Estimated by a model fitted to DFT

Task: estimate the surrogate r2SCAN+rVV10 result for FeB (001) on IrP3 (100) (remark: this method failed a lab check: work of separation).
Answer: work of interfacial separation 2.73 J m⁻²

Q: What does surrogate r2SCAN+rVV10 give for I4/mmm In(110) on Cmcm TiSi2(021)?
A: The work of interfacial separation is 1.37 J m⁻².

Q: What does surrogate r2SCAN+rVV10 give for AuZn (100) on TiSi2 (010) (Fddd)?
A: The work of interfacial separation is 2.39 J m⁻².

Q: What does surrogate r2SCAN+rVV10 give for Pnma PtSi(101) on Pm-3m AuZn(110)?
A: The work of interfacial separation is 2.38 J m⁻².

Task: estimate the surrogate r2SCAN+rVV10 result for cubic CdS (110) on YCuS2 (100).
Answer: work of interfacial separation 0.44 J m⁻²

Task: estimate the surrogate r2SCAN+rVV10 result for Pm-3m RuAl(110) on Fddd RuAl2(001) (remark: this method failed a lab check: work of separation).
Answer: work of interfacial separation 4.28 J m⁻²

Q: What does surrogate r2SCAN+rVV10 give for KPrO2 (10-14) on CaMnO3 (010)?
A: The work of interfacial separation is 2.27 J m⁻².

Q: What does surrogate r2SCAN+rVV10 give for TiB2 (10-11) on Mo3Ga (110)?
A: The work of interfacial separation is 4.56 J m⁻².

Q: What does surrogate r2SCAN+rVV10 give for GaAs (110) on La2GeI2 (0001)?
A: The work of interfacial separation is 0.19 J m⁻².

Task: estimate the surrogate r2SCAN+rVV10 result for the Bi (0001)/In2O3 (01−12) (corundum structure) interface (remark: this method failed a lab check: a work of adhesion's change between two substrates).
Answer: work of separation (WoS) 0.59 J m⁻²

Q: What does surrogate r2SCAN+rVV10 give for NbSi2 (10-11) on TiSi2 (021) (Cmcm)?
A: The work of interfacial separation is 3.11 J m⁻².

Task: estimate the surrogate r2SCAN+rVV10 result for Rb2PbCl6 (110) on ScAlO3 (001).
Answer: work of interfacial separation 0.56 J m⁻²